Surrogate-model predictions

Within ML-estimated HSE, Cd on Zr's site next to La on Hf's site in HfZrO4 (Pc) (an ordered alloy) (remark: shallow levels aren't counted) is found to have a (0/−) CTL above the VBM of 0.91 eV.
V_Zr-mediated Be_Zr diffusion in rock salt ZrN (No. 225) was studied in estimated r²SCAN, where its migration barrier equals 3.08 eV.
A Li–Ni defect pair (Li_B–Ni_B) in h-BN was studied in ML-estimated HSE, where its pairing energy (neutral defects, positive if bound) equals 2.05 eV.
An As–Lu defect pair (As_O–Lu_Ti) in anatase (TiO2) was studied in ML-HSE, where its pairing energy (As_O^2+ + Lu_Ti^- -> (As_O-Lu_Ti)^+, positive if bound) equals 0.36 eV.
Fe diffusing interstitially in rhombohedral LaAlO3 (No. 167) (+1 charge state) was studied in ML-predicted HSE, where its migration barrier equals 1.76 eV.
Cl on C's site next to La on Si's site in 4H-SiC (P63mc) was studied in ML-predicted HSE, where its pairing energy (Cl_C^3+ + La_Si^- -> (Cl_C-La_Si)^2+, positive if bound) equals 2.39 eV.
Within ML-r²SCAN, V_Ni-mediated Sn_Ni diffusion in fluorite-type NiSi2 (No. 225) is found to have a migration barrier of 3.64 eV.
A C–Cr defect pair (C_i–Cr_i) in wurtzite GaN was studied in surrogate HSE (remark: shallow levels aren't counted), where its (3+/2+) CTL below the CBM equals 2.74 eV.